compound	space group	functional	cohesive energy including spin-orbit coupling [eV per atom]
Co3Sb2Mo9P12	Fmm2	ML-r2SCAN+rVV10	5.01
SrCu2SnSe6	C2	ML-r2SCAN+rVV10	3.52
Ca$_{3}$ZnSn$_{8}$Pt$_{2}$Rh	I4mm, no. 107	ML-r²SCAN	3.71
HNbRhO$_{6}$	P312, no. 149	ML-r²SCAN	4.99